A machine-learned model estimated all of the following values to approximate the stated functional; they are not calculations or measurements. Some random noise has been added.

With the surrogate r2SCAN functional, the minimum segregation energy (interface minus semiconductor interior, at the most favourable site) for substitutional Sb at the W/Ge(110) interface (remark: an idealized interface) works out to -1.0 eV.
The dopant segregation energy (positive if the dopant prefers the semiconductor interior to every interface site) for Sn on Si(111) with the Mg-on-Si substitution at the interface (remark: an idealized interface), according to surrogate r2SCAN, is -1.60 eV.
Here the dopant segregation energy (positive if the dopant prefers the semiconductor interior to every interface site) for one Mg atom in place of a host Si atom at the buried interface of OsO2-covered SiGe(001) (remark: an idealized interface) is given by surrogate r2SCAN as -3.5 eV.
For substitutional Sn on the Si site located at the SiGe(001)/Tm boundary (remark: an idealized interface), the surrogate r2SCAN best-site segregation energy (interface minus semiconductor interior) is -0.6 eV.
